A fitted model's guesses for materials that may not exist:

[ML-r2SCAN] C7H10CuO10 (P-1): static dielectric constant κ = 4.81
[ML-r2SCAN+U, with HSE06's ε∞] Ca3FeO4 (P-43m): static dielectric constant κ = 8.8